Machine-learning estimates, not calculations

Bi12GeO20(100)/barium sulfide (100) / estimated r2SCAN+rVV10 / work of separation: 0.82 J/m²
P4/mmm TiAl(001) on P63/mcm Y5Ge3(0001) / estimated r2SCAN+rVV10 / work of separation: 2.95 J/m²
potassium hexachloropalladate(IV) (110)/germanium(110) / estimated r2SCAN+rVV10 / work of separation: 1.23 J/m²
platinum diselenide (0001)/cobalt distannide (101) / estimated r2SCAN+rVV10 / work of separation: 0.61 J/m²
calcium(100)/copper dialuminide (101) / estimated r2SCAN+rVV10 / work of separation: 1.88 J/m²
P6/mmm NdGa2(10-11) on R-3 CaSnO3(01-12) / estimated r2SCAN+rVV10 (remark: this method failed a lab check: work of separation) / work of separation: 1.75 J/m²
TiW(110) [bcc (110)]/tungsten carbide (10-10) / estimated r2SCAN+rVV10 / work of separation: 6.08 J/m²
Co2MnSi(110)/yttrium diboride (10-11) / estimated r2SCAN+rVV10 / work of separation: 2.88 J/m²
Pm-3n Cr3Si(111) on P63/mmc Zr(0001) / estimated r2SCAN+rVV10 / work of separation: 4.95 J/m²
copper aluminum disulfide (101)/zinc selenide (110) / estimated r2SCAN+rVV10 / work of separation: 0.7 J/m²
BaAg2(011)/strontium metatantalate (100) / estimated r2SCAN+rVV10 (remark: this method failed a lab check: work of separation) / work of separation: 1.18 J/m²
zirconium silicon selenide (001)/LaPb3(110) / estimated r2SCAN+rVV10 / work of separation: 0.83 J/m²
Pbcn V2C(010) on R-3m PtCoO2(01-12) / estimated r2SCAN+rVV10 / work of separation: 3.66 J/m²
I-42d MgGeAs2(110) on Fm-3m MgO(100) / estimated r2SCAN+rVV10 / work of separation: 0.35 J/m²
CuZn(110) on LaGaO3(100) (orthorhombic perovskite structure) / estimated r2SCAN+rVV10 (remark: this method failed a lab check: a work of adhesion's change between two substrates) / work of separation: 1.11 J/m²
F-43m AlSb(100) on P4/nmm SrTiN2(001) / estimated r2SCAN+rVV10 / work of separation: 0.71 J/m²
Im-3m V(110) on Fm-3m ScS(100) / estimated r2SCAN+rVV10 / work of separation: 2.42 J/m²
P4/nmm ThOTe(001) on Cc Cu2GeS3(010) / estimated r2SCAN+rVV10 / work of separation: 0.22 J/m²
osmium(10-10)/silver zinc tin sulfide (001) / estimated r2SCAN+rVV10 (remark: this method failed a lab check: work of separation) / work of separation: 1.58 J/m²
Fm-3m ThSe(100) on Pa-3 PdAs2(110) / estimated r2SCAN+rVV10 / work of separation: 2 J/m²
pentatungsten trisilicide (100)/BaMg2Sb2(10-11) / estimated r2SCAN+rVV10 (remark: this method failed a lab check: work of separation) / work of separation: 1.47 J/m²
Pnma IrSi(011) on P-3m1 MgI2(0001) / estimated r2SCAN+rVV10 (remark: this method failed a lab check: work of separation) / work of separation: 0.32 J/m²
I4/mcm Cr5B3(001) on Pm-3m Cu3Au(100) / estimated r2SCAN+rVV10 / work of separation: 4.64 J/m²
yttrium monosilicide (010)/AuSn4(001) / estimated r2SCAN+rVV10 / work of separation: 1.57 J/m²